Surrogate-model predictions for possibly hypothetical materials (not first-principles results)

ML-r2SCAN run on LaHo2Ga2P2 [Pmmm] finished: plasma frequency along the direction where it is highest = 3.9 eV
ML-r2SCAN run on Ni6Sn2GeC6 [Cmmm] finished: plasma frequency along the direction where it is highest = 4.3 eV
ML-r2SCAN run on Pt2Pd9In2MgCa6 [I4mm, No. 107] finished: plasma frequency along the direction where it is highest = 3.9 eV
ML-r2SCAN+rVV10 run on Ba12GeBi10 [P-3m1, No. 164] finished: plasma frequency along the direction where it is highest = 1.4 eV
ML-r2SCAN run on Rh5PtIr4Mg6Y4 [Amm2, No. 38] finished: plasma frequency along the direction where it is highest = 4.0 eV
ML-r2SCAN run on GaNi4Mn3 [R-3m, No. 166] finished: plasma frequency along the direction where it is highest = 6.0 eV
ML-r2SCAN run on GaCaMg2 [Pnma, No. 62] finished: plasma frequency along the direction where it is highest = 3.5 eV
ML-r2SCAN run on HgNi5As [P4/mmm, No. 123] finished: plasma frequency along the direction where it is highest = 3.9 eV
ML-r2SCAN run on HfTaIn [P4/nmm] finished: plasma frequency along the direction where it is highest = 4.8 eV
ML-r2SCAN run on Mg3Au4Ni2 [C2/m] finished: plasma frequency along the direction where it is highest = 5.8 eV
ML-r2SCAN run on Pt5Zr18Mg5La12Sr10 [P-3m1, No. 164] finished: plasma frequency along the direction where it is highest = 2.0 eV
ML-r2SCAN run on Rh3Pt3Ru2Sn8Ca4 [P-42m, No. 111] finished: plasma frequency along the direction where it is highest = 3.7 eV